At the ML-r²SCAN+U level, BaWO<sub>3</sub> in C222<sub>1</sub> shows a G-modulus of 56 GPa.

According to ML-r²SCAN+rVV10, the (110) face of Y<sub>5</sub>AgS<sub>4</sub> in C2/m has an E<sub>vac</sub> − E<sub>F</sub> of 2.83 eV.

According to ML-DFT (r2SCAN), Ca<sub>2</sub>GeTeSe<sub>3</sub> in Immm has a heat of formation of -1.28 eV atom⁻¹.

At the ML-hybrid DFT (HSE06) level, a Se-on-Zn antisite in Cd<sub>2</sub>ZnSe<sub>3</sub> in Imm2 (remark: further charges may be stable) shows a (0/+1) charge transition level above the VBM of 0.46 eV.

At the ML-r²SCAN+rVV10 level, the (0001) surface of BaSnTe2 in R-3m shows a VBM depth below vacuum of 4.70 eV.

According to ML-r²SCAN with HSE06 band edges, the interface between ScNi<sub>2</sub>Ga and Si(100) (remark: this method failed a lab check) has a Schottky barrier height for electrons of 0.23 eV.

According to ML-DFT (r2SCAN), SiSn2As3 in Cc has a predicted energy band gap of 0.00 eV.

According to ML-r²SCAN+rVV10, rhombohedral GeSb<sub>2</sub>Te<sub>4</sub>(0001) on a hexagonal Ti<sub>2</sub>AlC(0001) substrate (remark: this method failed a lab check) has a work of separation per unit area of 2.53 J/m².

At the ML-DD-RSH-CAM level, a C-for-O substitution in Al<sub>48</sub>HfGe<sub>11</sub>O<sub>96</sub> in C2/m (remark: further charges may be stable) shows a (0/+1) charge transition level above the VBM of 3.89 eV.

According to ML-r²SCAN+rVV10 with HSE06 band edges, a hexagonal GaN(10-10)/tetragonal LaOF(001) junction, fit 2 has a valence band offset E<sub>v</sub>(GaN) − E<sub>v</sub>(LaOF) of 1.18 eV.

At the ML-DFT (r2SCAN) level, the (110) face of Ga<sub>2</sub>SnS in I-42d shows a VBM depth below vacuum of 4.89 eV.

At the ML-DFT (r2SCAN) level, the interface between ZrSi and AlN(0001) shows an interfacial energy per unit area (γ<sub>int</sub>) of 2.27 J/m².

At the ML-DFT (r2SCAN) level, Cs5GaW6O22 in Pc shows an average electron effective mass of 3.4 m₀.

According to ML-r²SCAN+rVV10 with HSE06 band edges, a P-for-S substitution in Rb<sub>2</sub>S<sub>2</sub> in P-62m (remark: further charges may be stable) has a (−1/0) charge transition level above the VBM of 1.88 eV.

According to ML-DFT (r2SCAN), a neutral O vacancy defect in Ga<sub>2</sub>GeO<sub>5</sub> in P-4n2 (oxygen chemical potential at its upper limit) has an E<sub>form</sub> of 3.66 eV.

At the ML-r²SCAN and HSE06 level, Ba<sub>2</sub>La<sub>4</sub>HfMoO<sub>12</sub> in C2/m shows a static dielectric constant ε<sub>0</sub> of 30.7.

At the ML-DFT (r2SCAN) level, Rb<sub>3</sub>EuV<sub>2</sub>O<sub>8</sub> in P-3m1 (remark: without LO-TO splitting) shows a maximum zone-center phonon frequency (no LO-TO splitting) of 946 cm-1.

According to ML-DFT (r2SCAN), the interface between TaV<sub>2</sub> and 3C-SiC(110) has an interfacial energy per unit area (γ<sub>int</sub>) of 1.42 J/m².

According to ML-r²SCAN+rVV10, In and Fe on each other's sites in AgFe2InTe4 in I-42m (charge: 0) has a site-exchange energy for two neighboring atoms of 0.14 eV.

At the ML-hybrid DFT (HSE06) level, S on P's site in Ca4GeP4 in P42/nmc (remark: further charges may be stable) shows a (0/+1) charge transition level above the VBM of 0.78 eV.

According to ML-DFT (r2SCAN), the (061) face of LaRuSi<sub>2</sub> in Cmcm has a γ<sub>surf</sub> of 1.34 J/m².

At the ML-r²SCAN+U level, SrHf<sub>2</sub>Mn<sub>2</sub>O<sub>7</sub> in I4/mmm shows a G-modulus of 77 GPa.

At the ML-DFT (r2SCAN) level, the (100) face of Na<sub>2</sub>BeCl<sub>4</sub> in Pnma (from the bulk band edges) shows a VBM depth below vacuum of 7.73 eV.

According to ML-DFT (r2SCAN), K<sub>2</sub>MoO<sub>3</sub>(SeO<sub>3</sub>) in P2<sub>1</sub>/c has a heat of formation of -1.82 eV atom⁻¹.